# A fitted model's guesses for materials that may not exist (not simulated directly)

monoclinic SrHf(PO4)2 (space group C2) by ML-DFT-r2SCAN → hole mass 4.5 m_e
melt-quenched amorphous Si0.58Mg0.42O1.33N0.16 by ML-r²SCAN with HSE06's shift (remark: a learned potential made the glass; this method failed a lab check) → estimated Tauc gap 5.66 eV
orthorhombic K3CuO2 (space group Ibam) by ML-r²SCAN+U+rVV10 → shear modulus 14.9 GPa
ZrO2(210) (polar orthorhombic hafnia type) covered by Cu(001) by ML-r²SCAN+rVV10 with HSE06 band edges → electron barrier 1.95 eV
rock salt-type NaF(110) covered by Cr(110) by ML-r²SCAN+rVV10 with HSE06 band edges → electron barrier 2.31 eV
orthorhombic K3CoH6 (space group Pnma) by ML-DFT-r2SCAN → mean electron mass 1.19 electron masses
a-Ta0.9La0.1O2.4/SiGe by ML-r²SCAN with hybrid band edges (remark: a learned potential made the glass; this method failed a lab check) → electron barrier 1.08 eV
Ca2NiUO6 (space group C2/c), (010) surface by ML-r²SCAN+U → ionization potential 5.69 eV
tetragonal K6Zr3Ga3Sn3Te12S (space group P4/nmm) by ML-DFT-HSE06 → estimated band gap 0.00 eV
In0.125Ga0.875N/Al0.75In0.25N interface, coherently strained to (10−10)-oriented ZnO by ML-HSE06 with spin–orbit coupling (remark: this method failed a lab check) → electron barrier from the first layer into the second 0.42 eV
1L WSSe (Se side down) on an Ag(110) electrode by ML-r²SCAN+rVV10 with HSE06 band edges (remark: this method failed a lab check) → electron barrier 0.64 eV
amorphous Ge0.6Al0.4S1.8 on GaN by ML-r²SCAN with hybrid band edges (remark: a learned potential made the glass; this method failed a lab check) → electron barrier 1.58 eV
rhombohedral CaZn2O3 (space group R-3m), (10-11) face by ML-r²SCAN+U → ionization potential 4.69 eV
scheelite-type SrMoO4(112) covered by Tl(0001) by ML-r²SCAN+rVV10 with HSE06 band edges → electron barrier 0.81 eV
amorphous Si0.5Ti0.5O0.918N0.721 by ML-r²SCAN+rVV10 (remark: a learned potential made the glass) → density 3.38 g/cm³
triclinic HfZrO4(101) [baddeleyite (-101)] on a rhombohedral Fe2O3(01-12) substrate, coincidence cell 2 by ML-r²SCAN+rVV10 with HSE06 band edges → valence offset (film less substrate) -0.64 eV